Surrogate-model predictions

[surrogate r2SCAN+rVV10] tetragonal Si3Ge(110) [diamond structure (100)]/monoclinic HfSe3(001): interfacial work of separation = 0.4 J m-2
[surrogate r2SCAN+rVV10] tetragonal FePt(001)/C15 MgCu2(100): interfacial work of separation = 3.56 J m-2